Estimates, from a fitted model

For each compound: ML-estimated heat of formation [eV atom⁻¹]; ML-estimated elastic modulus [GPa]; ML-estimated hardness [GPa]; ML-estimated volume per atom [Å^3]
FeSi2WO8: -2.5 133 8.1 12.16
Cr2SO2 [P-3m1, No. 164]: -1.9 214 11.3 11.74
VH5: 0.07 46.3 2.62 7.54
Gd2TcO5: -3.1 181 8.6 13.13
Cs2HIO: -1.5 14.4 0.79 32.6
Tl4CMo4O16: -1.7 33.5 1.90 16.15
Cd2C3F16: -2.2 22.0 1.17 13.44
Tl2FeO4 [Pnma]: -1.2 82 3.52 14.67
MgH2F2S: -2.0 57 1.74 12.15
Zr3AlV2BiO6: -2.7 182 8.7 13.53
Ce2Br6O19: -0.67 41.8 2.48 15.37
Mg3NCl3: -1.8 96 2.88 17.34
LaO: -3.1 167 5.0 17.13
AsLa2: -1.2 85 2.81 29.3
SbF5: -2.3 34.3 1.45 15.06
CsPrI4: -1.7 15.5 0.58 46.6
Cd2Zn11: -0.03 95 0.66 16.29
EuI3: -1.5 22.1 0.78 39.8
KFeTe2O8 [C2/m, No. 12]: -1.4 91 5.5 14.41
YbRhO3: -2.3 194 11.8 11.06
HfAl0.57Zn2.43: -0.35 161 4.76 16.33
Ta5Ge3: -0.40 264 9.3 16.50
MgMn6Al6: -0.22 170 6.3 14.32
Re3P7: -0.47 344 15.1 14.59
Sn2O3: -1.7 68 4.97 15.85
C3O5: -1.1 12.9 2.52 13.28
BaIr5: -0.07 220 5.1 18.23
AlFO: -3.7 265 11.7 9.65
La2CeAl10: -0.46 120 4.19 21.2
Rb2NaLaF6: -3.6 47.1 1.44 18.29
WBi: 0.31 107 2.74 22.2
SbAg7Se6: -0.17 31.4 0.83 22.9